## trigonal WZrScO$_{6}$ in P321
ML-r²SCAN+U and HSE06 results
electronic part of the relative permittivity (ε$_{el}$): 5.12

## orthorhombic GaSI in Pca2$_{1}$
ML-r²SCAN+rVV10 results
hole effective mass m$_{h}$*: 1.78 m_0

## monoclinic Y$_{2}$GeO$_{5}$ (yttrium oxyorthogermanate) in C2/c, at T = 300 K
ML-r2SCAN results
lattice thermal conductivity without isotope scattering: 3.19 W/mK

## NbH$_{2}$/4H-SiC(000$\bar{1}$)
ML-r2SCAN results
energy per unit interface area: 1.22 J m-2

## a-Ge$_{37}$Si$_{26}$Te$_{37}$
ML-r²SCAN+rVV10 results
remark: a learned potential made the glass
formation energy per atom: 0.10 eV atom⁻¹

## CuGa2O3(OH) in P21/c, O vacancy
ML-r²SCAN with HSE06 band edges results
remark: further charges may be stable
(0/+) CTL above the VBM: 1.12 eV

## rhombohedral AgAsO$_{3}$ in R$\bar{3}$
ML-r2SCAN results
static k value: 11.3

## orthorhombic ordered Mg$_{0.25}$Zn$_{0.75}$O in Pmn2$_{1}$, interstitial H atom (H$_\text{i}$), at the allowed chemical potentials that minimize its formation energy
ML-r²SCAN with HSE06 band edges results
remark: further charges may be stable
defect formation energy E^f for a mid-gap Fermi level: 0.64 eV

## hexagonal ZnTe (zinc telluride) in P6$_{4}$22, interstitial Ga atom (Ga$_\text{i}$)
an ML model of the study of a defect (r²SCAN+rVV10, against HSE06's band edges) results
remark: further charges may be stable
defect formation energy at mid-gap under the most favorable growth conditions: 1.61 eV

## β-Al$_{0.5}$In$_{0.25}$Ga$_{1.25}$O$_{3}$/β-Al$_{1.25}$In$_{0.5}$Ga$_{0.25}$O$_{3}$ heterojunction (substrate: β-Al$_{0.5}$Ga$_{1.5}$O$_{3}$(001))
an ML model of a dielectric-dependent hybrid+SOC results
remark: this method failed a lab check
VBM of β-Al$_{0.5}$In$_{0.25}$Ga$_{1.25}$O$_{3}$ relative to β-Al$_{1.25}$In$_{0.5}$Ga$_{0.25}$O$_{3}$: 0.14 eV

## KHoMo2O8 in Pbcn
ML-r²SCAN+rVV10 results
lattice contribution to the thermal conductivity at 300 K (directional average, single isotope per element, r2SCAN + BTE): 1.36 W/mK

## monoclinic ScCdMgSi$_{2}$N$_{5}$ in P2$_{1}$
ML-r2SCAN results
ε$_{elec}$ from r2SCAN: 5.10